Zr4Tc [I4/m] by ML-r2SCAN => estimated electronic band gap 0.00 eV
Ta8Ir [I4/mmm] by ML-optB86b-vdW => estimated electronic band gap 0.00 eV
Ac2TiO5 [Pnma] by ML-r2SCANh => estimated electronic band gap 4.83 eV
Ca2MnPt7P3 [Fdd2] by ML-r2SCAN => estimated electronic band gap 0.00 eV
SeTe7O24 [P-1] by ML-r2SCAN => estimated electronic band gap 1.61 eV
Li5Zn2Cd3N5 [P31m] by ML-r2SCAN => estimated electronic band gap 0.14 eV
In3Sb3SiS8 [P222] by ML-PBEsol => estimated electronic band gap 0.27 eV
KSr2GdSn12O16 [P3] by ML-r2SCAN => estimated electronic band gap 1.97 eV